ML estimates for materials that may not exist:

Crystal & Space group & Method & Remark & Result \\
\hline
In₀.₆₈₇₅Ga₀.₃₁₂₅As₀.₂₅P₀.₇₅/In₀.₆₈₇₅Al₀.₃₁₂₅As₀.₆₈₇₅Sb₀.₃₁₂₅, pseudomorphic on Al₀.₄₃₇₅Ga₀.₅₆₂₅As(001) & - & ML-HSE06 with spin–orbit coupling & this method failed a lab check & conduction band offset (In₀.₆₈₇₅Al₀.₃₁₂₅As₀.₆₈₇₅Sb₀.₃₁₂₅ relative to In₀.₆₈₇₅Ga₀.₃₁₂₅As₀.₂₅P₀.₇₅) 0.0 eV \\
rhombohedral MgZrO₃ & R3c & ML-PBE0 & - & ε_∞ 3.7 \\